Q: What does ML-r2SCAN give for the interface between Zr₃In and Si(111), with interfacial P?
A: The interface energy is -0.6 J/m².

Task: estimate the ML-r2SCAN result for the interface between Ti₃Sb and GaN(101̄0).
Answer: interface energy -0.6 J/m²